Properties predicted by machine learning for known or invented materials (not first-principles results)

ML-r2SCAN+rVV10 run on NaTaOI4 (C2) finished: heat of formation with spin-orbit effects included = -1.26 eV atom⁻¹